SrHf0.75Zr0.25O3/PbSnO3 heterojunction, coherently strained to (001)-oriented LSAT by an ML model of a dielectric-dependent hybrid + spin-orbit coupling (remark: this method failed a lab check) → VBM of SrZr0.25Hf0.75O3 relative to PbSnO3 -0.9 eV